Calculated results with some random noise added

formula & case & theory & remark & ΔEm ([0 1 0] direction) [eV] \\
\hline
β-Ga2O3 & interstitial Ta (Ta(i)) diffusion, q=+5 & approximate HSE06 hybrid DFT & In r2SCAN a form with the displaced host atom further from the guest, or the host further rearranged, lies up to 0.3 eV below the lowest compact form; The r2SCAN search in 240 sites also met a path whose top is at only about 1.6 eV & 1.98 \\